Task: estimate the ML model of a dielectric-dependent hybrid + spin-orbit coupling result for the junction between PbTiO$_{3}$ and SrZrO$_{3}$, coherently strained to (001)-oriented KTaO$_{3}$ (remark: this method failed a lab check).
Answer: valence-band edge of the first layer above that of the second layer 1.54 eV

Q: What does ML-r²SCAN give for Al in dilute solid solution in Bi in Fm-3m?
A: The solution energy relative to the elemental solute is 0.61 eV.

Q: What does ML-r²SCAN give for La$_{8}$Pd$_{4}$O$_{21}$ (lanthanum palladium oxide) in Cmcm?
A: The intraband plasma frequency is 0.65 eV.

Q: What does ML-r²SCAN give for Si in dilute solid solution in Al in P6$_{3}$/mmc?
A: The solution energy relative to the elemental solute is 0.67 eV.

Task: estimate the ML model of a dielectric-dependent hybrid + spin-orbit coupling result for the junction between SrSnO$_{3}$ and PbZr$_{0.75}$Sn$_{0.25}$O$_{3}$, coherently strained to (001)-oriented SrHf$_{0.75}$Ti$_{0.25}$O$_{3}$ (remark: this method failed a lab check).
Answer: valence-band edge of the first layer above that of the second layer -1.38 eV

Q: What does ML-r²SCAN give for Sc$_{2}$MoNi$_{3}$ intermetallic in R-3m?
A: The modulus of elasticity in shear is 63 GPa.

Task: estimate the ML-r²SCAN result for Hg$_{4}$SeS$_{3}$ in P3$_{1}$21 (calculated at 300 K).
Answer: k$_{L}$ (no isotope scattering) 0.67 W m-1 K-1

Task: estimate the ML-r²SCAN result for Ti$_{6}$Ta$_{3}$Au$_{4}$C$_{6}$ (titanium tantalum gold carbide) in R3m.
Answer: estimated VBM–CBM gap 0.00 eV